Machine-learning estimates (not simulated directly):

At the ML-r2SCAN level, NaLiMg2Co2H12 [P312] shows an electron effective mass for density of states calculations of 1.7 mₑ.

At the ML-r2SCAN level, SrY<sub>2</sub>ZrN<sub>4</sub> [Cmcm] shows an electron effective mass for density of states calculations of 0.6 mₑ.

At the ML-r2SCAN+rVV10 level, LaH<sub>3</sub> [Cmcm] shows an electron effective mass for density of states calculations of 0.9 mₑ.

According to ML-r2SCAN+U, Cr<sub>2</sub>P<sub>4</sub>O<sub>13</sub> [P2<sub>1</sub>/c] has an electron effective mass for density of states calculations of 6 mₑ.

According to ML-r2SCAN+U+rVV10, Ge<sub>2</sub>AtCl<sub>3</sub> [P-3m1] has an electron effective mass for density of states calculations of 0.6 mₑ.

According to ML-r2SCAN, Ag<sub>3</sub>AlS<sub>3</sub> [P2<sub>1</sub>/c] has an electron effective mass for density of states calculations of 0.25 mₑ.

At the ML-r2SCAN+rVV10 level, ZnFeSnTeSe<sub>3</sub> [P-1] shows an electron effective mass for density of states calculations of 2.2 mₑ.

At the ML-r2SCAN level, Cl<sub>2</sub>O<sub>5</sub> [P2<sub>1</sub>/c] shows an electron effective mass for density of states calculations of 7 mₑ.